Surrogate-model predictions

Task: estimate the surrogate HSE06 result for Mg on Si's site next to a vacancy of Si in silicon.
Answer: neutral binding energy 2.76 eV

Task: estimate the surrogate HSE06 result for interstitial Be beside an Y_Hf substitution in HfO2 (Pca21) (remark: shallow levels aren't counted).
Answer: +2/+1 level relative to the VBM 0.31 eV

Q: What does ML-HSE06 give for a single F atom replacing Sb directly beside Mg on the Ga sublattice in zinc-blende GaSb (F-43m)?
A: The complex binding energy, F_Sb(+1) + Mg_Ga(-1) → F_Sb–Mg_Ga(0) is 1.21 eV.

Q: What does ML-estimated HSE06 give for vacancy-mediated Mo diffusion in SiC (F-43m) (3C, on Si's site, paired with a vacancy of Si, charge 0)?
A: The migration barrier is 5.6 eV.

Q: What does ML-r2SCAN give for vacancy-assisted La on Mg sites (with V_Mg) in charge state -1 in rock-salt MgO?
A: The long-range migration barrier is 2.93 eV.

Task: estimate the surrogate HSE06 result for the 1NN complex of one Fe atom in place of a host In atom with Sc substituting for In in bixbyite In2O3.
Answer: binding energy (positive if they attract) (between neutral defects) 0.04 eV

Task: estimate the surrogate HSE06 result for substitutional Na on the Ti site next to a single Sb atom replacing Ti in anatase TiO2 (I41/amd) (remark: shallow levels aren't counted).
Answer: charge transition level (+2/+1) below the conduction band minimum 2.68 eV

Q: What does ML-HSE06 give for copper at a boron site next to interstitial carbon in BN (F-43m) (remark: shallow levels aren't counted)?
A: The energy of the 0/-1 transition above the valence band top is 2.68 eV.